Sc6AlFe2N9 (No. 148) / ML-r2SCAN (remark: without LO-TO splitting) / maximum zone-center phonon frequency (no LO-TO splitting) 683 1/cm
FeMoWO6 (P4/mmm) / ML-HSE06 (remark: without LO-TO splitting) / maximum zone-center phonon frequency (no LO-TO splitting) 860 1/cm
SrZrSO6 (P-31c) / ML-r2SCAN (remark: without LO-TO splitting) / maximum zone-center phonon frequency (no LO-TO splitting) 862 1/cm
Ra3(NbO4)2 (No. 166) / ML-r2SCAN (remark: without LO-TO splitting) / maximum zone-center phonon frequency (no LO-TO splitting) 849 1/cm
In3Bi12Te14Se7 (No. 5) / ML-r2SCAN+rVV10 (remark: without LO-TO splitting) / maximum zone-center phonon frequency (no LO-TO splitting) 167 1/cm
Fr4ZnO3 (No. 9) / ML-r2SCAN (remark: without LO-TO splitting) / maximum zone-center phonon frequency (no LO-TO splitting) 530 1/cm
Lu2ZnO4 (No. 62) / ML-r2SCAN (remark: without LO-TO splitting) / maximum zone-center phonon frequency (no LO-TO splitting) 705 1/cm
Gd2CdBi4Te3Se7 (No. 164) / ML-r2SCAN+rVV10 (remark: without LO-TO splitting) / maximum zone-center phonon frequency (no LO-TO splitting) 185 1/cm
Al6O3N4 (P63/mmc) / ML-r2SCANh (remark: without LO-TO splitting) / maximum zone-center phonon frequency (no LO-TO splitting) 926 1/cm
Fr2SiHgH2F10 (P1) / ML-PBEsol+U (remark: without LO-TO splitting) / maximum zone-center phonon frequency (no LO-TO splitting) 2666 1/cm
ordered Sn0.75Ge0.25Te (No. 146) / ML-r2SCANh (remark: without LO-TO splitting) / maximum zone-center phonon frequency (no LO-TO splitting) 146 1/cm
Hf2Ni3Sn2 (No. 160) / ML-r2SCAN (remark: without LO-TO splitting) / maximum zone-center phonon frequency (no LO-TO splitting) 221 1/cm